# Approximate values from a learned model for possibly hypothetical materials

We ran ML-r²SCAN+rVV10 on Hf₀.₅₂Al₀.₃₉Ge₀.₀₅Si₀.₀₄O₁.₅₄₇N₀.₁₇₂ glass (remark: a learned potential made the glass) and found that its per-atom formation energy is -3.20 eV atom⁻¹. We ran ML-r2SCAN on zinc hexafluorogermanate (R-3) (remark: without LO-TO splitting) and found that its maximum zone-center phonon frequency (no LO-TO splitting) is 655 cm^-1. When Rh(111) on top of Sr-terminated SrHfO₃(010) is calculated with ML-r²SCAN+rVV10 (remark: this method failed a lab check), the work of separation W_sep is 1.13 J/m². We ran ML-HSEsol on GeMg₃S₄Y₂ (Cm) and found that its estimated bandgap energy is 0.78 eV. When crystalline Cr3Nb on amorphous Al2O3 with 4.5 O/nm² between them is calculated with ML-r2SCAN (remark: a learned potential made the glass; this method failed a lab check), the effective gate work function φm,eff is 4.26 eV. We ran ML-r²SCAN+rVV10 on P63mc BeO(10-10) on P4mm BaTiO3(210), fit 3 (remark: this method failed a lab check) and found that its work of separation W_sep is 1.36 J/m². When Fm-3m NaCl(110) deposited on P4/nmm LaSF(001) is calculated with ML-r²SCAN+rVV10 with HSE06 band edges, the ΔEv (NaCl relative to LaSF) is -1.79 eV. We ran ML-r²SCAN+rVV10 on a (110)-oriented surface of Be₂MgSSe₂ (Cmc2₁) (from the bulk band edges) and found that its valence band maximum below the vacuum level is 6.43 eV.